Machine-learning estimates, not calculations

P63/mmc Ti3AlC2(0001) on Pnma CaZrO3(100) by surrogate r2SCAN+rVV10 (remark: this method failed a lab check: work of separation) -> interface separation energy 2.46 J/m^2
Ag(111)/B-terminated aluminium diboride-type ScB2(11−21) interface by surrogate r2SCAN+rVV10 (remark: this method has passed no lab check, and failed one on pairs that react) -> work of interfacial separation per unit area 2.28 J/m^2
P21/m HfTe3(001) on Im-3m Ta(110) by surrogate r2SCAN+rVV10 -> interface separation energy 2.4 J/m^2
Zr3Al3C5(0001) on a RbBr(100) substrate by surrogate r2SCAN+rVV10 (remark: this method failed a lab check: work of separation) -> interface separation energy 0.36 J/m^2
La(001)/rutile-type IrO2(110) interface by surrogate r2SCAN+rVV10 (remark: this method has passed no lab check, and failed one on pairs that react) -> work of interfacial separation per unit area 5.18 J/m^2
Pm-3n Nb3Au(111) on Fm-3m Rb2SnCl6(111) by surrogate r2SCAN+rVV10 (remark: this method failed a lab check: work of separation) -> interface separation energy 1.77 J/m^2
WC(10-11) on an Al(110) substrate by surrogate r2SCAN+rVV10 -> interface separation energy 3.52 J/m^2
HoTl(100) on a SrTiO3(110) substrate by surrogate r2SCAN+rVV10 (remark: this method failed a lab check: work of separation) -> interface separation energy 2.19 J/m^2